compound  method  remark  conduction-band offset ΔE_c (insulator relative to the semiconductor) [eV]
Si3Ge/amorphous Er0.5Zn0.5O0.91N0.23 interface  ML-r2SCAN with hybrid band edges  a learned potential made the glass; this method failed a lab check; 4f levels left out  0.66
Ge/amorphous P0.9La0.1O1.5 interface  ML-r2SCAN with hybrid band edges  a learned potential made the glass; this method failed a lab check  4.67
single-layer WSe2/amorphous Nb0.8Si0.2O2.4 interface  ML-r2SCAN with hybrid band edges  a learned potential made the glass; this method failed a lab check  -0.42
GaN/amorphous B0.8Sm0.2O1.09N0.27 interface  ML-r2SCAN with hybrid band edges  a learned potential made the glass; this method failed a lab check; 4f levels left out  3.35